Learned estimates of DFT results (not calculations).

Mg₇Hg₈NiO₁₆ (C2/c); ML-r2SCAN (remark: without LO-TO splitting); ω_max(Γ) 677 1/cm
Mg3CdS4 (Pmn21); ML-r²SCAN+rVV10 (remark: without LO-TO splitting); ω_max(Γ) 362 1/cm
Y₃CrCl₂F₆ (C2/m); ML-r²SCAN+U+rVV10 (remark: without LO-TO splitting); ω_max(Γ) 457 1/cm
Cd3Hg9Te8S4 (P-6m2); ML-r²SCAN+rVV10 (remark: without LO-TO splitting); ω_max(Γ) 267 1/cm
Na2BeGeAs2 (P3m1); ML-r2SCAN (remark: without LO-TO splitting); ω_max(Γ) 482 1/cm
Ba₈Pt₇ZrTe₈O₄₈ (P312); ML-r2SCAN (remark: without LO-TO splitting); ω_max(Γ) 717 1/cm
langasite-type Sr₃Ga₃NbSi₂O₁₄; ML-r2SCAN (remark: without LO-TO splitting); ω_max(Γ) 989 1/cm
Ti₇Fe₉Sn₇Ge₉O₄₈ (R3); ML-r2SCAN (remark: without LO-TO splitting); ω_max(Γ) 822 1/cm
RbCuUSe₃ (Cmcm); ML-r²SCAN+rVV10 (remark: without LO-TO splitting); ω_max(Γ) 211 1/cm
NiCoV4O12 (P1); ML-r²SCAN+U (remark: without LO-TO splitting); ω_max(Γ) 985 1/cm
AgBi₂InS₅ (Cmc2₁); ML-r2SCAN (remark: without LO-TO splitting); ω_max(Γ) 328 1/cm
In₂WO₄ (P3̄m1); ML-r2SCAN (remark: without LO-TO splitting); ω_max(Γ) 946 1/cm